Be₁₁CrO₁₂ in P4₂/mmc, (211) facet, from the bulk band edges by ML-HSE06 -> E_vac − E_VBM 5.21 eV
ordered CoIn₀.₅Al₀.₅O₃ in Cm, (021) facet, from the bulk band edges by ML-HSE06 -> E_vac − E_VBM 7.46 eV
Sn8Se7O in P-1, (-112) surface, from the bulk band edges by ML-HSE06 -> E_vac − E_VBM 5.04 eV
Ga₂₈H₂₆Mg₂N₄O₁₀ in P1̄, (100) facet, from the bulk band edges by ML-HSE06 -> E_vac − E_VBM 5.83 eV
CaMgO₂ in R3̄m, (101̄4) facet, from the bulk band edges by ML-HSE06 -> E_vac − E_VBM 5.30 eV
Ag2MgPbSe3S in Cm, (010) surface, from the bulk band edges by ML-HSE06 -> E_vac − E_VBM 6.00 eV
As₂BaZn₂ in P3̄m1, (202̄1) facet, from the bulk band edges by ML-HSE06 -> E_vac − E_VBM 3.63 eV
K₆O₂₄Tc₇ in P1̄, (010) facet, from the bulk band edges by ML-r2SCAN+U -> E_vac − E_VBM 4.46 eV
rhodium orthovanadate (RhVO₄) in I4₁/amd, (110) facet, from the bulk band edges by ML-HSE06 -> E_vac − E_VBM 8.14 eV
V2O3(OH)2 in C2/m, (001) surface, from the bulk band edges by ML-HSE06 -> E_vac − E_VBM 5.76 eV
AsCuKNaO₄ in I4̄, (102) facet, from the bulk band edges by ML-HSE06 -> E_vac − E_VBM 4.66 eV
ordered Mg₀.₂₅Zn₀.₇₅Se in Pmn2₁, (120) facet, from the bulk band edges by ML-HSE06 -> E_vac − E_VBM 6.42 eV
Na2MoO4 in P-43m, (100) surface, from the bulk band edges by ML-HSE06 -> E_vac − E_VBM 7.63 eV
CCaFSc in R3̄m, (202̄5) facet, from the bulk band edges by ML-r2SCAN -> E_vac − E_VBM 2.87 eV
YSiSbO6 in P42nm, (110) surface, from the bulk band edges by ML-HSE06 -> E_vac − E_VBM 8.22 eV
CaS₃Sn in Pnma, (121) facet, from the bulk band edges by ML-r2SCAN -> E_vac − E_VBM 6.44 eV
CuGdS₂ in P2₁/c, (011) facet, from the bulk band edges by ML-HSE06 -> E_vac − E_VBM 5.56 eV
CrO₅Ru in P4/n, (001) facet, from the bulk band edges by ML-r2SCAN+rVV10 -> E_vac − E_VBM 7.51 eV
BeSiN2 in I-42d, (110) surface, from the bulk band edges by ML-r2SCAN -> E_vac − E_VBM 7.15 eV
CuF₁₁Hf₂Na in P1̄, (001) facet, from the bulk band edges by ML-HSE06 -> E_vac − E_VBM 9.57 eV
Pr2PdO4 in Cmce, (010) surface, from the bulk band edges by ML-r2SCAN (remark: 4f levels left out) -> E_vac − E_VBM 5.01 eV
strontium carbodiimide (SrCN₂) in R3̄m, (011̄2) facet, from the bulk band edges by ML-r2SCAN -> E_vac − E_VBM 4.62 eV
O₄SbSc in C2/c, (100) facet, from the bulk band edges by ML-HSE06 -> E_vac − E_VBM 8.19 eV
Br₄InLi in P2₁/c, (001) facet, from the bulk band edges by ML-HSE06 -> E_vac − E_VBM 7.99 eV
K2CaCdBi2 in Ibam, (110) surface, from the bulk band edges by ML-r2SCAN+rVV10 -> E_vac − E_VBM 2.88 eV
Bi₂MnS₄ in Fd3̄m, (311) facet, from the bulk band edges by ML-r2SCAN+rVV10 -> E_vac − E_VBM 5.56 eV
Al₂F₂O₅Ra₃ in I4/mmm, (001) facet, from the bulk band edges by ML-HSE06 -> E_vac − E_VBM 3.65 eV
BaNaSb in P6̄2m, (112̄1) facet, from the bulk band edges by ML-HSE06 -> E_vac − E_VBM 3.50 eV
trithorium tetranitride (Th₃N₄) in C2/m, (001) facet, from the bulk band edges by ML-r2SCAN -> E_vac − E_VBM 4.04 eV
C₈H₁₀N₂O₂ in P2₁, (001) facet, from the bulk band edges by ML-r2SCAN -> E_vac − E_VBM 5.87 eV
O₁₅Sr₃Y₄Zr₃ in P2₁/m, (100) facet, from the bulk band edges by ML-HSE06 -> E_vac − E_VBM 5.46 eV
AgMoF6 in R-3, (01-12) surface, from the bulk band edges by ML-r2SCAN -> E_vac − E_VBM 6.89 eV